A fitted model's guesses for materials that may not exist (not first-principles results):

Task: estimate the ML-HSE06 with spin–orbit coupling result for In0.75Ga0.25P/GaAs0.875Sb0.125 on GaSb(001) (remark: this method failed a lab check).
Answer: barrier height for holes going from In0.75Ga0.25P to GaAs0.875Sb0.125 -0.52 eV

Task: estimate the ML-HSE06 with spin–orbit coupling result for the interface of In0.5625Al0.1875Ga0.25As0.5P0.5 with CdS (substrate: InP(001)) (remark: this method failed a lab check).
Answer: barrier height for holes going from In0.5625Al0.1875Ga0.25As0.5P0.5 to CdS 1.11 eV

Task: estimate the ML-HSE06 with spin–orbit coupling result for the interface of Sn1−xGex (x = 0.71875) with Si (substrate: Si(001)) (remark: this method failed a lab check).
Answer: barrier height for holes going from Sn0.28125Ge0.71875 to Si 1.27 eV

Task: estimate the ML-HSE06 with spin–orbit coupling result for the interface of In0.875Ga0.125As0.3125P0.6875 with GaAs1−xSbx (x = 0.5) (substrate: InP(110)) (remark: this method failed a lab check).
Answer: barrier height for holes going from In0.875Ga0.125As0.3125P0.6875 to GaAs0.5Sb0.5 -0.64 eV

Q: What does ML-HSE06 with spin–orbit coupling give for the interface of In0.25Al0.4375Ga0.3125Sb with CdSe1−xTex (x = 0.3125) (substrate: GaSb(001)) (remark: this method failed a lab check)?
A: The barrier height for holes going from In0.25Al0.4375Ga0.3125Sb to CdSe0.6875Te0.3125 is 0.96 eV.

Q: What does ML-HSE06 with spin–orbit coupling give for the interface of InxAl1−xAs (x = 0.8125) with InP (substrate: AlAs0.6875Sb0.3125(001)) (remark: this method failed a lab check)?
A: The barrier height for holes going from In0.8125Al0.1875As to InP is 0.46 eV.

Task: estimate the ML-HSE06 with spin–orbit coupling result for the interface of In0.625Al0.0625Ga0.3125As with In0.1875Al0.25Ga0.5625As0.5P0.5 (substrate: GaAs(001)) (remark: this method failed a lab check).
Answer: barrier height for holes going from In0.625Al0.0625Ga0.3125As to In0.1875Al0.25Ga0.5625As0.5P0.5 0.52 eV

Task: estimate the ML-HSE06 with spin–orbit coupling result for the interface of InxGa1−xAs (x = 0.25) with InAs (substrate: Ga(110)) (remark: this method failed a lab check).
Answer: barrier height for holes going from In0.25Ga0.75As to InAs -0.28 eV

Q: What does ML-HSE06 with spin–orbit coupling give for the interface of In0.25Ga0.75As0.6875Sb0.3125 with Zn0.625Cd0.375S0.5625Se0.4375 (substrate: InP(001)) (remark: this method failed a lab check)?
A: The barrier height for holes going from In0.25Ga0.75As0.6875Sb0.3125 to Zn0.625Cd0.375S0.5625Se0.4375 is 1.33 eV.

Task: estimate the ML-HSE06 with spin–orbit coupling result for the interface of HgxCd1−xS (x = 0.1875) with In0.125Al0.125Ga0.75As0.9375Sb0.0625 (substrate: GaAs(110)) (remark: this method failed a lab check).
Answer: barrier height for holes going from Hg0.1875Cd0.8125S to In0.125Al0.125Ga0.75As0.9375Sb0.0625 -1.25 eV

Q: What does ML-HSE06 with spin–orbit coupling give for the interface of Si1−xGex (x = 0.28125) with Si0.8125Ge0.09375Sn0.09375 (substrate: Si0.90625Ge0.09375(001)) (remark: this method failed a lab check)?
A: The barrier height for holes going from Si0.71875Ge0.28125 to Si0.8125Ge0.09375Sn0.09375 is -0.19 eV.

Task: estimate the ML-HSE06 with spin–orbit coupling result for the interface of In0.4375Al0.375Ga0.1875As with GaAs0.75P0.125Sb0.125 (substrate: GaAs(001)) (remark: this method failed a lab check).
Answer: barrier height for holes going from In0.4375Al0.375Ga0.1875As to GaAs0.75P0.125Sb0.125 -0.21 eV

Q: What does ML-HSE06 with spin–orbit coupling give for MgS/Al0.5625Ga0.4375As0.875Sb0.125 on GaAs(001) (remark: this method failed a lab check)?
A: The barrier height for holes going from MgS to Al0.5625Ga0.4375As0.875Sb0.125 is -2.49 eV.

Q: What does ML-HSE06 with spin–orbit coupling give for the interface of InAs with Al0.625Ga0.375As0.3125Sb0.6875 (substrate: GaSb(001)) (remark: this method failed a lab check)?
A: The barrier height for holes going from InAs to Al0.625Ga0.375As0.3125Sb0.6875 is -0.25 eV.

Q: What does ML-HSE06 with spin–orbit coupling give for the interface of In0.25Ga0.75As0.4375P0.5625 with Al0.5625Ga0.4375As0.8125P0.1875 (substrate: GaAs(001)) (remark: this method failed a lab check)?
A: The barrier height for holes going from In0.25Ga0.75As0.4375P0.5625 to Al0.5625Ga0.4375As0.8125P0.1875 is 0.16 eV.

Task: estimate the ML-HSE06 with spin–orbit coupling result for Mg0.375Cd0.0625Zn0.5625O/Al0.375Ga0.625N on GaN(0001) (remark: this method failed a lab check).
Answer: barrier height for holes going from Mg0.375Cd0.0625Zn0.5625O to Al0.375Ga0.625N 0.02 eV